Surrogate-model predictions

Formula	Method	Remark	Result
K(111)/CoPt(100) interface	ML-estimated r2SCAN+rVV10	-	work of separation (WoS) 1.84 J/m^2
Rh(001) in contact with ε-TaN-type TaN(101̄1)	ML-estimated r2SCAN+rVV10	this method has passed no lab check, and failed one on pairs that react	interfacial cleavage energy 4.21 J/m^2
TaNi₃(100)/trigonal SiO₂(011̄1) interface	ML-estimated r2SCAN+rVV10	this method failed a lab check: work of separation	work of separation (WoS) 2.26 J/m^2
Cd(0001) in contact with LaInO₃(100)	ML-estimated r2SCAN+rVV10	this method failed a lab check: a work of adhesion's change between two substrates	interfacial cleavage energy 0.75 J/m^2
Ti₃Se₄(101̄0)/FeNi₃(110) interface	ML-estimated r2SCAN+rVV10	-	work of separation (WoS) 2.41 J/m^2
Pb(111) in contact with TaC(001)	ML-estimated r2SCAN+rVV10	this method has passed no lab check, and failed one on pairs that react	interfacial cleavage energy 1.01 J/m^2
VH₂(110)/Na(110) interface	ML-estimated r2SCAN+rVV10	-	work of separation (WoS) 0.87 J/m^2
I-4 ZnIn2Se4(100) on P4/nmm LaOBr(001)	ML-estimated r2SCAN+rVV10	-	work of separation (WoS) 0.21 J/m^2
SrGa₄(112)/CaGa₂As₂(112̄0) interface	ML-estimated r2SCAN+rVV10	this method failed a lab check: work of separation	work of separation (WoS) 1.23 J/m^2
Pd₂Ge(112̄1)/TaRuSb(110) interface	ML-estimated r2SCAN+rVV10	this method failed a lab check: work of separation	work of separation (WoS) 2.69 J/m^2
CsCuO(010)/KHgF₃(110) interface	ML-estimated r2SCAN+rVV10	-	work of separation (WoS) 0.69 J/m^2
Ni₃P(110)/RbNdO₂(0001) interface	ML-estimated r2SCAN+rVV10	this method failed a lab check: work of separation	work of separation (WoS) 0.56 J/m^2
hexagonal YSi₂(112̄0)/ZnGa₂S₄(100) interface	ML-estimated r2SCAN+rVV10	this method failed a lab check: work of separation	work of separation (WoS) 0.52 J/m^2
Pd₂Si(0001)/AgScO₂(0001) interface	ML-estimated r2SCAN+rVV10	this method failed a lab check: work of separation	work of separation (WoS) 2.01 J/m^2
Au(111) on AlN(10−10) (wurtzite structure)	ML-estimated r2SCAN+rVV10	this method failed its lab check	interfacial cleavage energy 1.88 J/m^2
P21/m HfTe3(001) on I41md NbP(001)	ML-estimated r2SCAN+rVV10	-	work of separation (WoS) 2.52 J/m^2
NbC(100)/LuMg(110) interface	ML-estimated r2SCAN+rVV10	-	work of separation (WoS) 2.71 J/m^2
BaNb₄O₆(001)/Pd₄Se(001) interface	ML-estimated r2SCAN+rVV10	-	work of separation (WoS) 1.73 J/m^2
Co₂MnSi(111)/ZrGe(001) interface	ML-estimated r2SCAN+rVV10	-	work of separation (WoS) 4.08 J/m^2
Y(0001) in contact with Zr-terminated SrZrO₃(010)	ML-estimated r2SCAN+rVV10	this method failed a lab check: a work of adhesion's change between two substrates	interfacial cleavage energy 1.88 J/m^2
Pm-3n V3Sb(110) on P21/m Ta2Se3(10-1)	ML-estimated r2SCAN+rVV10	-	work of separation (WoS) 2.73 J/m^2
CoSi(110)/TmTl(110) interface	ML-estimated r2SCAN+rVV10	-	work of separation (WoS) 2.58 J/m^2
Zr(0001) in contact with Ta-terminated ε-TaN-type TaN(0001)	ML-estimated r2SCAN+rVV10	this method has passed no lab check, and failed one on pairs that react	interfacial cleavage energy 4.74 J/m^2
NbIr₃(100)/PtSb(101̄0) interface	ML-estimated r2SCAN+rVV10	-	work of separation (WoS) 3.14 J/m^2
Ru(0001)/NbIr₃(110) interface	ML-estimated r2SCAN+rVV10	-	work of separation (WoS) 5.07 J/m^2
ErMg(100)/Nb₃Si(100) interface	ML-estimated r2SCAN+rVV10	-	work of separation (WoS) 3.28 J/m^2
BaO₂(001)/CuBSe₂(101) interface	ML-estimated r2SCAN+rVV10	-	work of separation (WoS) 0.52 J/m^2
Si(110)/RbDyO₂(0001) interface	ML-estimated r2SCAN+rVV10	-	work of separation (WoS) 0.34 J/m^2
NbRh₃(100)/PrMg(100) interface	ML-estimated r2SCAN+rVV10	-	work of separation (WoS) 3.93 J/m^2
Ni(111)/ZnSe₂(100) interface	ML-estimated r2SCAN+rVV10	this method failed a lab check: work of separation	work of separation (WoS) 2.04 J/m^2
Sr₂Nb₅O₉(001)/Ti₄O₅(001) interface	ML-estimated r2SCAN+rVV10	-	work of separation (WoS) 1.54 J/m^2
ZrN(100)/β-Co(110) interface	ML-estimated r2SCAN+rVV10	-	work of separation (WoS) 2.64 J/m^2